a-SiO₂-TiO₂ (32 mol% TiO₂, balance SiO₂) by ML-r²SCAN (remark: a learned potential made the glass) => formation energy per atom -2.94 eV atom⁻¹
amorphous Si78Mg13Ti9 oxide by ML-r²SCAN (remark: a learned potential made the glass) => formation energy per atom -2.93 eV atom⁻¹
a-S₅₄As₂₀Se₁₉Ga₇ by ML-r2SCAN+D3 (remark: a learned potential made the glass) => formation energy per atom -0.09 eV atom⁻¹
amorphous Ge30Si15Se55 by ML-r2SCAN+D3 (remark: a learned potential made the glass) => formation energy per atom -0.21 eV atom⁻¹
a-Si₀.₇₅Mg₀.₁₄Ti₀.₁₁O₁.₅₄N₀.₂₁ by ML-r²SCAN (remark: a learned potential made the glass) => formation energy per atom -2.68 eV atom⁻¹
amorphous Si20Ge17S63 by ML-r2SCAN+D3 (remark: a learned potential made the glass) => formation energy per atom -0.47 eV atom⁻¹
a-Ge₄₈Te₄₇Sb₅ by ML-r2SCAN+D3 (remark: a learned potential made the glass) => formation energy per atom 0.06 eV atom⁻¹
a-Ge₄₈S₃₉Sb₈As₅ by ML-r2SCAN+D3 (remark: a learned potential made the glass) => formation energy per atom -0.09 eV atom⁻¹
amorphous As38Se50Te12 by ML-r2SCAN+D3 (remark: a learned potential made the glass) => formation energy per atom 0.00 eV atom⁻¹
a-Te₃₂As₂₈Se₂₈Ta₁₂ by ML-r2SCAN+D3 (remark: a learned potential made the glass) => formation energy per atom -0.13 eV atom⁻¹
amorphous Y70Ge30 oxide by ML-r²SCAN (remark: a learned potential made the glass) => formation energy per atom -3.20 eV atom⁻¹
a-Si₀.₈Hf₀.₁₅Sc₀.₀₅O₁.₃₂N₀.₄₄ by ML-r²SCAN (remark: a learned potential made the glass) => formation energy per atom -2.45 eV atom⁻¹
a-SiO₂-MgO-SrO (molar ratio 38:35:27) by ML-r²SCAN (remark: a learned potential made the glass) => formation energy per atom -3.06 eV atom⁻¹
amorphous As11Ge4S85 by ML-r2SCAN+D3 (remark: a learned potential made the glass) => formation energy per atom -0.01 eV atom⁻¹
amorphous As32Te40Se28 by ML-r2SCAN+D3 (remark: a learned potential made the glass) => formation energy per atom 0.06 eV atom⁻¹
a-Se₄₅S₂₇Si₁₆Sn₁₂ by ML-r2SCAN+D3 (remark: a learned potential made the glass) => formation energy per atom -0.34 eV atom⁻¹
a-SiO₂-Y₂O₃-TiO₂ (molar ratio 79.1:16.3:4.7) by ML-r²SCAN (remark: a learned potential made the glass) => formation energy per atom -3.16 eV atom⁻¹
amorphous Si54Ta46 oxynitride with 17% N by ML-r²SCAN (remark: a learned potential made the glass) => formation energy per atom -2.54 eV atom⁻¹
a-SiO₂-Al₂O₃-La₂O₃ (molar ratio 68.4:27.6:3.9) by ML-r²SCAN (remark: a learned potential made the glass) => formation energy per atom -3.04 eV atom⁻¹
a-Se₅₀Ge₃₄As₁₆ by ML-r2SCAN+D3 (remark: a learned potential made the glass) => formation energy per atom -0.10 eV atom⁻¹
amorphous Ge21Si20Sb7Te42S10 by ML-r2SCAN+D3 (remark: a learned potential made the glass) => formation energy per atom -0.01 eV atom⁻¹
a-W₀.₆₃Al₀.₃Sc₀.₀₇O₁.₃N₀.₇₆ by ML-r²SCAN (remark: a learned potential made the glass) => formation energy per atom -1.90 eV atom⁻¹
a-GeO₂-SrO (molar ratio 73:27) by ML-r²SCAN (remark: a learned potential made the glass) => formation energy per atom -2.36 eV atom⁻¹
a-SiO₂-Al₂O₃-Sc₂O₃ (molar ratio 80.2:10.2:9.6) by ML-r²SCAN (remark: a learned potential made the glass) => formation energy per atom -3.05 eV atom⁻¹
amorphous Si82La18 oxynitride with 16% N by ML-r²SCAN (remark: a learned potential made the glass) => formation energy per atom -2.71 eV atom⁻¹
a-Si₀.₇₈Sc₀.₁₆Al₀.₀₆O₁.₄N₀.₃₃ by ML-r²SCAN (remark: a learned potential made the glass) => formation energy per atom -2.62 eV atom⁻¹
a-Al₂O₃-Sc₂O₃-GeO₂ (molar ratio 53.5:21.9:24.6) by ML-r²SCAN (remark: a learned potential made the glass) => formation energy per atom -3.10 eV atom⁻¹
a-Sb₇₂As₂₈ by ML-r2SCAN+D3 (remark: a learned potential made the glass) => formation energy per atom -0.01 eV atom⁻¹
a-SiO₂-Al₂O₃-La₂O₃ (molar ratio 76.5:13:10.5) by ML-r²SCAN (remark: a learned potential made the glass) => formation energy per atom -3.10 eV atom⁻¹
amorphous Si75Sc25 oxynitride with 29% N by ML-r²SCAN (remark: a learned potential made the glass) => formation energy per atom -2.48 eV atom⁻¹
amorphous Ru59Si41 oxynitride with 14% N by ML-r²SCAN (remark: a learned potential made the glass) => formation energy per atom -2.11 eV atom⁻¹
a-Se₆₄Te₂₃Ga₁₃ by ML-r2SCAN+D3 (remark: a learned potential made the glass) => formation energy per atom -0.11 eV atom⁻¹